Q: What does ML-r2SCAN meta-GGA give for Zn4Cd4In2Ge3P3 (Pm-3m)?
A: The E_form is 0.0 eV per atom.

Q: What does an ML model of the study of adsorption in HSE06 (starting from r²SCAN's structures) give for the (1 1 0) facet of bismuth gallium nitride BiGa15N16 (Im-3m)?
A: The Ead of Cl using HSE06 is -0.7 eV.

Q: What does ML-r²SCAN+rVV10 give for Mg(0001) on BaF2(111) (fluorite structure) (remark: this method failed a lab check)?
A: The ideal work of separation (W_sep) is 0.4 J m-2.

Q: What does ML-r2SCAN meta-GGA give for intermetallic Y3PtAl3 (C2/m)?
A: The E_form is -0.8 eV per atom.

Q: What does ML-r²SCAN+rVV10 give for molybdenum diselenide (0001)/orthorhombic tungsten trioxide (100) (remark: this method failed a lab check)?
A: The separation work is 0.3 J m-2.

Task: estimate the ML-r²SCAN+rVV10 with HSE06 band edges result for calcium cyanamide (11-20) covered by bismuth ferrite (11-20).
Answer: valence band offset of BiFeO3 with respect to CaCN2 -0.6 eV

Task: estimate the ML-r2SCAN meta-GGA result for intermetallic YRh3Ag2 (P6/mmm).
Answer: E_form -0.2 eV per atom

Q: What does ML-r2SCAN meta-GGA give for the (201) surface of Co12Ni9PdC2 (C2)?
A: The work function φ is 4.8 eV.

Task: estimate the ML-r2SCAN meta-GGA result for Be3Cd3Si6As4P8 (Pc).
Answer: Tr(κL)/3 of the isotopically pure material at 300 K (BTE, r2SCAN functional) 12 W m⁻¹ K⁻¹

Q: What does ML-r²SCAN+rVV10 with HSE06 band edges give for monolayer MoSSe (S side down) in contact with titanium diselenide (remark: this method failed a lab check)?
A: The n-type Schottky barrier is 1.0 eV.

Q: What does ML-r²SCAN+D3 give for a-S39Ge34As20Ga7 (remark: a learned potential made the glass)?
A: The per-atom formation energy is -0.2 eV per atom.

Q: What does an ML model of a learned potential give for melt-quenched amorphous silicon yttrium titanium oxynitride (Si0.51Y0.37Ti0.12O1.388N0.284)?
A: The mass density is 3.7 g/cm3.

Task: estimate the ML-r²SCAN+rVV10 result for C7H4N2O2 (P212121).
Answer: mh 7 m₀

Task: estimate the ML-r2SCAN meta-GGA result for the (0 1 0) facet of intermetallic Ti2TaMo3 (Cmmm).
Answer: γ_surf 2.4 J m-2

Task: estimate the ML-HSEsol result for Ba5Ge2O5(O2)2 (I4/mmm) (remark: without LO-TO splitting).
Answer: maximum zone-center phonon frequency (no LO-TO splitting) 685 cm⁻¹

Q: What does ML-r2SCAN meta-GGA give for the (1 1 0) facet of NaCl-type RaO?
A: The γ_surf is 0.5 J m-2.

Q: What does ML-r²SCAN on a learned potential's paths give for O migration by the vacancy mechanism in Sr2Hf3O9 (I23) (path: the easiest)?
A: The migration energy is 0.7 eV.

Task: estimate the ML-r²SCAN+rVV10 with HSE06 band edges result for Pbam Pb3O4(110) on Fm-3m Na2Se(111).
Answer: valence band offset of Pb3O4 with respect to Na2Se -0.5 eV

Task: estimate the ML-r2SCAN meta-GGA result for SeAsO3 (P1).
Answer: E_form -0.9 eV per atom

Task: estimate the ML-r²SCAN+rVV10 result for HgCd2SeS2 (P21).
Answer: E_form -0.6 eV per atom

Task: estimate the ML-r2SCAN meta-GGA result for the yttrium indium aluminum oxide Y11InAl20O48 (F222).
Answer: bulk elastic modulus 191 GPa

Task: estimate the ML-r²SCAN+U result for the (1 1 0) facet of zinc cobalt fluoride ZnCoF4 (Cmmm) (from the bulk band edges).
Answer: valence band maximum below the vacuum level 7.6 eV

Task: estimate the ML model of the study of a defect (r²SCAN, against HSE06's band edges) result for H incorporated on the O sublattice in Sr5Si3O11 (P-1) (remark: further charges may be stable).
Answer: energy of formation of the defect with the Fermi energy at the gap centre, in the growth limit that favours it 1.0 eV

Q: What does ML-r2SCAN meta-GGA give for the (1 1 2) facet of intermetallic CeThGa4 (I-4m2)?
A: The Ead of N using r²SCAN is -1.6 eV.

Task: estimate the ML-r2SCAN meta-GGA result for Nb2Ir2GaBi (P-1).
Answer: bulk elastic modulus 173 GPa

Task: estimate the ML-r2SCAN meta-GGA result for the (2 1 1) facet of gadolinium nickel arsenide GdNi4As2 (P42/mnm).
Answer: work function φ 4.1 eV

Q: What does ML-r2SCAN meta-GGA give for Rh3Si5 (Cmmm)?
A: The ħω_p is 4.1 eV.

Q: What does ML-r²SCAN+rVV10 give for In2GaBiTe9P2 (P21)?
A: The estimated Eg is 0.9 eV.

Q: What does ML-r²SCAN with HSE06's shift give for a-Si0.41B0.24Al0.18La0.17O0.8N0.6 (remark: a learned potential made the glass; this method failed a lab check)?
A: The estimated Tauc gap is 4.8 eV.

Task: estimate the ML-r2SCAN meta-GGA result for diamond(110) covered by gadolinium hexaboride.
Answer: interface energy per unit area 4.0 J m-2

Q: What does ML-r²SCAN+rVV10 give for NaLi2Al3Sb2Se2Cl2 (P-4m2)?
A: The estimated Eg is 1.6 eV.

Task: estimate the ML-r²SCAN+U result for KCr3(SeO4)2(OH)6 (R-3m).
Answer: electron effective mass 2.2 m₀